Estimates from a network trained on simulations for real and hypothetical materials (not simulated directly)

When Rh(111) [Fm-3m] deposited on LaPd<sub>3</sub>(111) [Pm-3m] is calculated with ML-r2SCAN+rVV10 (remark: this method failed a lab check), the work per unit area to separate the interface into two free surfaces is 3.49 J/m2.
We ran ML-r2SCAN+rVV10 on SiO<sub>2</sub>(100) [P4<sub>1</sub>2<sub>1</sub>2] deposited on ZnAl<sub>2</sub>O<sub>4</sub>(110) [Fd-3m] (remark: this method failed a lab check) and found that its work per unit area to separate the interface into two free surfaces is 3.33 J/m2.